# Approximate values from a learned model

With ML-r2SCAN shifted to the HSE06 gap, we obtain for MgS3Zn2 (space group #9) a lowest photon energy with direct absorption coefficient α_dir ≥ 1 μm⁻¹ of 3.72 eV.

With ML-r2SCAN shifted to the HSE06 gap, we obtain for Ba4Cd3GdLiS9 (space group #62) a lowest photon energy with direct absorption coefficient α_dir ≥ 1 μm⁻¹ of 3.38 eV.

Calculations on H8N2S2Si14 (space group #14) with ML-r2SCAN+rVV10 shifted to the HSE06 gap yield a lowest photon energy with direct absorption coefficient α_dir ≥ 1 μm⁻¹ of 2.33 eV.

With ML-r2SCAN+rVV10 shifted to the HSE06 gap, we obtain for C3H4LiN7O (space group #6) a lowest photon energy with direct absorption coefficient α_dir ≥ 1 μm⁻¹ of 5.48 eV.